Estimates from a network trained on simulations for real and hypothetical materials (not calculations)

compound & space group & system & method & remark & charge-state transition level (0/-) referenced to the VBM [eV] \\
\hline
ScP2Se & Pbca & N on Se's site & ML-hybrid DFT (HSE06) & further charges may be stable & 0.19 \\